Estimated by a model fitted to DFT

Calculations on the cubic RuAl(111)/Td-TaIrTe₄(001) interface with ML-r2SCAN+rVV10 yield a work of separation of 1.83 J/m².

Calculations on the cubic ScB₁₂(110)/tetragonal CuAlS₂(110) interface with ML-r2SCAN+rVV10 (remark: this method failed a lab check: work of separation) yield a work of separation of 1.99 J/m².

Calculations on the tetragonal FePt(100)/tetragonal WO₃(001) interface with ML-r2SCAN+rVV10 (remark: this method failed a lab check: work of separation) yield a work of separation of 1.3 J/m².

Calculations on P63/mmc NiSb(10-10) on I41/amd YSi2(001) with ML-r2SCAN+rVV10 yield a work of separation of 1.29 J/m².

With ML-r2SCAN+rVV10, we obtain for P63/mmc Tb(10-10) on P63/mmc AlTi4N3(0001) a work of separation of 2.93 J/m².

With ML-r2SCAN+rVV10, we obtain for Pm-3m LaCd(111) on Fm-3m YSe(100) a work of separation of 1.03 J/m².

With ML-r2SCAN+rVV10, we obtain for the orthorhombic BaPd(010)/TiSi₂(111) [Fddd] interface a work of separation of 1.45 J/m².

With ML-r2SCAN+rVV10, we obtain for C2/m Ni3Sn4(20-1) on Pm-3n Nb3Sn(100) a work of separation of 3.11 J/m².

With ML-r2SCAN+rVV10, we obtain for the orthorhombic PdSi(011)/trigonal B₂O₃(011̄1) interface (remark: this method failed a lab check: work of separation) a work of separation of 0.41 J/m².

Calculations on R-3m CuAlO2(01-12) on Ibam SiSe2(010) with ML-r2SCAN+rVV10 yield a work of separation of 0.41 J/m².

Calculations on the fcc Cu(110)/monoclinic As₂S₃(010) interface with ML-r2SCAN+rVV10 (remark: this method failed a lab check: work of separation) yield a work of separation of 1.15 J/m².

Calculations on the cubic PrB₆(111)/cubic SrMg(111) interface with ML-r2SCAN+rVV10 yield a work of separation of 1.74 J/m².